Machine-learning estimates for materials that may not exist (not calculations)

Compound & Space group & Method & Remark & Largest spin moment within a sphere [μB] \\
\hline
orthorhombic IrNiCoNb & Pmmm, no. 47 & ML-DFT (r2SCAN) & - & 1.21 \\
monoclinic PtCoZr$_4$Ge$_2$ & Pm, no. 6 & ML-DFT (r2SCAN) & - & 1.19 \\
tetragonal NiGa$_4$Fe$_5$ & P4/mmm, no. 123 & ML-DFT (r2SCAN) & - & 2.87 \\
hexagonal InIrEr & P$\bar{6}$2m, no. 189 & ML-DFT (r2SCAN) & 4f moments left out & 0.23 \\
hexagonal Ru$_2$Ca$_5$O$_9$Cl$_2$ & P6$_3$/mmc, no. 194 & ML-DFT (r2SCAN) & - & 1.42 \\
hexagonal Mn$_3$Ti$_2$Si & P6$_3$/mmc, no. 194 & ML-DFT (r2SCAN) & - & 2.48 \\
triclinic AgMo$_3$O$_{16}$As$_3$ & P$\bar{1}$, no. 2 & ML-r2SCAN+U & - & 0.57 \\
tetragonal Al$_2$Ni$_9$Sb & P4/mmm, no. 123 & ML-DFT (r2SCAN) & - & 0.37 \\
cubic VNiFeZr & F$\bar{4}$3m, no. 216 & ML-DFT (r2SCAN) & - & 1.96 \\
rhombohedral nickel stannate (NiSnO$_3$) & R$\bar{3}$, no. 148 & ML-r2SCAN+U & - & 1.72 \\
triclinic Co$_2$Sc$_4$SeS$_2$O$_{18}$ & P$\bar{1}$, no. 2 & ML-r2SCAN+U & - & 2.60 \\
triclinic Tl$_5$Mn$_4$KCs$_3$Cl$_{18}$ & P1, no. 1 & ML-r2SCAN+U+rVV10 & - & 4.33 \\